Estimated by a model fitted to DFT

| crystal | symmetry | system | theory | remark | result |
|---|---|---|---|---|---|
| zircon-type HfSiO$_{4}$ | - | tungsten at the silicon position complexed with a hafnium-site vacancy ($\mathrm{W_{Si}}$–$\mathrm{V_{Hf}}$) | ML-predicted HSE06 | shallow levels aren't counted | transition level above valence band (-2/-3) 4.95 eV |
| monoclinic ZrO$_{2}$ | P2$_{1}$/c | indium at the zirconium position complexed with selenium at the oxygen position ($\mathrm{In_{Zr}}$–$\mathrm{Se_{O}}$) | ML-HSE06 | - | binding energy (positive if they attract) (between neutral defects) 1.62 eV |
| zinc-blende ZnS | F$\bar{4}$3m | silicon at the zinc position complexed with tin at the zinc position ($\mathrm{Si_{Zn}}$–$\mathrm{Sn_{Zn}}$) | ML-HSE06 | shallow levels aren't counted | transition level below conduction band (+2/0) 1.04 eV |
| anatase TiO$_{2}$ | - | diffusion of the $\mathrm{Zn_{Ti}}$-$\mathrm{V_{Ti}}$ complex, 6- charge state | ML-predicted r2SCAN | - | migration barrier 2.08 eV |
| diamond cubic Si | Fd-3m | S on Si's site next to interstitial Na | ML-HSE06 | shallow levels aren't counted | transition level above valence band (+1/0) 1.04 eV |
| α-Al$_{2}$O$_{3}$ | - | tungsten at the aluminum position complexed with an oxygen-site vacancy ($\mathrm{W_{Al}}$–$\mathrm{V_{O}}$) | ML-estimated HSE06 | shallow levels aren't counted | transition level above valence band (+2/+1) 3.51 eV |
| low quartz (SiO$_{2}$) | - | magnesium at the silicon position complexed with interstitial sodium ($\mathrm{Mg_{Si}}$–$\mathrm{Na_{i}}$) | surrogate HSE06 | - | binding energy (positive if they attract) (between neutral defects) 6.93 eV |
| indium gallium zinc oxide InGaZnO$_{4}$ | P2/m | silver at the zinc position complexed with zirconium at the gallium position ($\mathrm{Ag_{Zn}}$–$\mathrm{Zr_{Ga}}$), ordered arrangement of the alloy atoms | ML-estimated HSE06 | shallow levels aren't counted | transition level above valence band (+1/0) 0.63 eV |
| 4H-SiC | P63mc | Al on Si's site next to Cr on Si's site | ML-HSE06 | shallow levels aren't counted | transition level above valence band (-1/-2) 2.81 eV |
| HfO2 | P21/c | Pd migration by the interstitial mechanism, monoclinic, charge 0 | estimated HSE06 | - | migration barrier 2.22 eV |
| diamond (C) | - | germanium substitutional complexed with interstitial beryllium ($\mathrm{Ge_{C}}$–$\mathrm{Be_{i}}$) | surrogate HSE06 | shallow levels aren't counted | transition level below conduction band (+1/0) 2.04 eV |
| aluminum nitride AlN | - | sodium at the aluminum position complexed with zinc at the aluminum position ($\mathrm{Na_{Al}}$–$\mathrm{Zn_{Al}}$) | ML-estimated HSE06 | - | binding energy (positive if they attract) (Na_Al(-1) + Zn_Al(-1) → Na_Al–Zn_Al(-2)) -0.13 eV |